Estimates, from a fitted model

# ML-estimated forbidden gap [electronvolts]; ML-estimated room-temperature thermal conductivity [W/(m K)]; ML-estimated static relative permittivity; ML-estimated formation enthalpy [eV/atom]
strontium calcium fluoride (Sr0.01Ca0.99F2) (space group Fm-3m) 11.3 8.5 6.8 -4.24
barium holmium molybdenum oxide (Ba2HoMoO6) 1.1 2.79 25.4 -3.07
rubidium potassium platinum iodide (Rb1.95K0.05PtI6) 1.3 0.57 8.0 -0.88
manganese magnesium sulfide (Mn0.38Mg0.62S) (space group Pna2_1) 3.4 3.14 9.3 -1.42
Na4Zn(SiSe3)2 2.9 0.71 9.1 -1.02
Bi2S2Te (space group R-3m) 0.35 0.98 97 -0.27
potassium iron oxide (K2FeO2) 2.2 2.04 9.0 -1.57
La2WTe4O14 3.7 1.16 20.2 -2.05
K2PdTe10 0.71 0.80 26.3 -0.35
Sb2S0.09Te2.91 (space group Pnma) 0.40 0.87 184 -0.11
Mo2SeBr2 1.6 1.71 9.0 -0.67
chromium manganese oxide (Cr0.75Mn4.25O8) 1.4 3.75 15.5 -2.03
Na2Zn0.96Hg0.04GeSe4 2.4 0.82 12.0 -0.86
K3Y0.98Ce0.02P2O8 7.6 1.88 8.8 -2.95
ZnSbGaTe 1.3 7.2 13.1 -0.38
manganese magnesium zinc telluride (Mn0.95Mg0.05ZnTe2) 2.2 3.24 10.1 -0.55